Estimates, from a fitted model

For each compound: ML-estimated Debye temperature [K]; ML-estimated compression modulus [GPa]; ML-estimated thermal conductivity [W/(m K)]; ML-estimated linear thermal expansion coefficient [10⁻⁶/K]; ML-estimated volume per atom [Å³ per atom]
BaSe2P2 (P4/mmm, No. 123) = 210 29 1.34 15.0 27
LaHf2As2 = 250 100 11.0 10.7 22
MnBe12 = 1000 130 40.5 11.4 8.4
SmCPd3 = 240 140 9.2 10.6 15.0
scandium(III) bromide = 170 15 1.70 23.6 30
Mn3PC = 500 160 6.7 13.0 10.8
Rb2PtSe2 = 170 35 1.30 25.1 29
NaCoBr3 = 150 16 1.06 28.3 27